Task: estimate the ML-r2SCAN meta-GGA result for amorphous SiO2/HfO2 with an oxide layer of 75% Ti and 25% Ag (remark: a learned potential made the glass; this method failed a lab check; the HfO2 is largely crystalline).
Answer: threshold shift -0.377 V

Q: What does ML-HSE06 with spin–orbit coupling give for AlAs0.125Sb0.875/Cd0.9375Mg0.0625Se on GaSb(110) (remark: this method failed a lab check)?
A: The electron barrier from the first layer into the second is -1.22 eV.

Task: estimate the ML-r2SCAN+U result for Ga$_2$H$_{19}$C$_{10}$NO$_2$ in I4/mmm (remark: without LO-TO splitting).
Answer: highest zone-center phonon 3285 cm-1

Q: What does ML-r2SCAN+rVV10 with HSE06 band edges give for the chalcopyrite silver gallium telluride (101)/cubic strontium selenide (100) heterointerface?
A: The valence offset (film less substrate) is 0.71 eV.

Q: What does ML-r2SCAN+rVV10 with HSE06 band edges give for the triclinic calcium pyrovanadate (100)/cubic silicon(111) heterointerface?
A: The valence offset (film less substrate) is -3.51 eV.

Task: estimate the ML-r2SCAN with HSE06's shift result for a-Si$_{0.54}$Te$_{0.2}$S$_{0.26}$ (remark: a learned potential made the glass; this method failed a lab check).
Answer: estimated Tauc gap 1.51 eV

Q: What does ML-r2SCAN+rVV10 give for Pb(111) on LaAlO3(10−10) (rhombohedral perovskite structure) (remark: this method failed a lab check)?
A: The work of separation is 0.47 J/m².

Task: estimate the ML-r2SCAN meta-GGA result for the (110) surface of Ag$_2$HgGeSSe$_3$ in Cm.
Answer: surface energy 0.27 J/m2

Q: What does ML-r2SCAN meta-GGA give for HfSi$_5$Sn$_6$C in C2?
A: The plasma frequency is 2.12 eV.

Task: estimate the ML-DFT (PBEsol) result for Y$_2$NiAlGe$_5$ in Amm2.
Answer: resistivity at 300 K 36.9 μΩ cm

Q: What does ML-r2SCAN+rVV10 give for amorphous In6Ge8Sb7Te79 (remark: a learned potential made the glass)?
A: The Young's modulus is 20.8 GPa.

Task: estimate the ML-HSE06 hybrid DFT result for NiSn$_{12}$Pd$_3$Pt$_7$ in R$\bar{3}$m.
Answer: estimated band gap 0.00 eV

Task: estimate the ML-r2SCAN meta-GGA result for Pt$_5$CdSi in P4/mmm.
Answer: bulk modulus 215 GPa

Q: What does ML-r2SCAN with HSE06 band edges give for a H interstitial in AgGa$_3$As$_2$Te$_2$ in P$\bar{4}$m2 (remark: further charges may be stable)?
A: The transition level above valence band (+1/0) is 0.56 eV.

Task: estimate the ML-r2SCAN meta-GGA result for the (10-10) surface of Tb3Ho3Cu3Ge2Sb4Au3 in P3m1.
Answer: surface energy 1.22 J/m2

Q: What does ML-r2SCAN+rVV10 give for In$_2$ZrS$_5$ in Cmcm?
A: The hole mass is 0.82 m_e.

Task: estimate the ML-r2SCAN meta-GGA result for the (001) surface of BeSiO3 in P-1.
Answer: ionization potential 7.95 eV

Task: estimate the ML-r2SCAN meta-GGA result for lithium in aluminum at 550 K.
Answer: free energy of segregation to grain boundaries -0.22 eV

Q: What does ML-r2SCAN meta-GGA give for CsK$_4$Sc$_2$Cd$_2$Au in P$\bar{1}$ (remark: without LO-TO splitting)?
A: The highest zone-center phonon is 241 cm-1.

Q: What does ML-r2SCAN meta-GGA give for Zn$_6$Ga$_7$Si$_3$WN$_{17}$ in P$\bar{1}$?
A: The electronic permittivity by r2SCAN is 5.60.

Q: What does ML-r2SCAN+rVV10 with HSE06 band edges give for N at the Se position in Ba$_3$P$_2$Se$_8$ in P2$_1$/c (remark: further charges may be stable)?
A: The transition level above valence band (0/-1) is 0.58 eV.

Task: estimate the ML-r2SCAN+rVV10 result for Ra$_3$SnO in Pm$\bar{3}$m.
Answer: shear modulus 25.2 GPa

Task: estimate the ML-r2SCAN with HSE06 band edges result for the Bi vacancy in FrBiF$_6$ in R$\bar{3}$ (remark: further charges may be stable).
Answer: transition level above valence band (0/-1) 3.52 eV

Task: estimate the ML-r2SCAN meta-GGA result for the (102) surface of Pt$_5$ZnSi$_2$ in P4/nmm.
Answer: work function 5.04 eV

Q: What does ML-HSE06 hybrid DFT give for the (010) surface of InNbO$_4$ in Cmcm (from the bulk band edges)?
A: The ionization potential is 9.74 eV.

Q: What does ML-r2SCAN meta-GGA give for Sr$_6$La$_2$Ga$_4$O$_{15}$ in C2?
A: The bulk modulus is 94 GPa.

Task: estimate the ML-r2SCAN+U result for the neutral O vacancy in FeZrSbO$_6$ in P312 (O-rich).
Answer: formation energy 3.92 eV

Q: What does ML-HSE06 hybrid DFT give for Mg14ZnO15 in I4/m?
A: The estimated band gap is 6.07 eV.

Task: estimate the ML-r2SCAN+rVV10 with HSE06 band edges result for Pm-3m SrHg(100) on P-3m1 Ge2As2Te5(0001) (remark: this method failed a lab check).
Answer: electron barrier -0.04 eV

Q: What does ML-r2SCAN meta-GGA give for VHfB$_3$ in Cmcm?
A: The resistivity at 300 K is 11.7 μΩ cm.

Task: estimate the ML-RPBE result for the (0001) surface of CrFe$_3$Si$_4$ in R3.
Answer: adsorption energy of OH by RPBE -0.65 eV

Task: estimate the ML-r2SCAN meta-GGA result for the (20-1) surface of NiMn2Se4 in C2/m.
Answer: work function 5.23 eV